hexagonal Ca3Hf2Co17B6Pd24F3 (P6/mmm, No. 191)
functional: ML-r2SCAN meta-GGA
plasma frequency: 2.56 eV

rhombohedral SrNd3Te4 (R-3m, No. 166)
functional: ML-r2SCAN meta-GGA
plasma frequency: 3.72 eV

orthorhombic BaBe9V18Si6 (Pmmm, No. 47)
functional: ML-r2SCAN meta-GGA
plasma frequency: 2.07 eV

Zr4NiGa (P4/mcc)
functional: ML-r2SCAN meta-GGA
plasma frequency: 2.72 eV

cubic Mg4Ir7Zn6 (Im-3m, No. 229)
functional: ML-r2SCAN meta-GGA
plasma frequency: 3.42 eV

orthorhombic La2Au3Sn5 (Cmc21, No. 36)
functional: ML-r2SCAN meta-GGA
plasma frequency: 2.63 eV

SnMo2 (Pbca)
functional: ML-r2SCAN meta-GGA
plasma energy in r2SCAN: 3.25 eV

tetragonal SrTiAg2 (P4/mmm, No. 123)
functional: ML-r2SCAN meta-GGA
plasma frequency: 3.34 eV

monoclinic Ba3Ag4Ga2 (C2/m, No. 12)
functional: ML-r2SCAN meta-GGA
plasma frequency: 2.78 eV

tetragonal LuMg10Ti2Ga6Ge8 (P4/mmm, No. 123)
functional: ML-r2SCAN meta-GGA
plasma frequency: 4.30 eV

tetragonal Mg12PtIn3 (P4/mmm, No. 123)
functional: ML-r2SCAN meta-GGA
plasma frequency: 6.26 eV

triclinic MgSnP2Au2 (P-1, No. 2)
functional: ML-r2SCAN meta-GGA
plasma frequency: 2.65 eV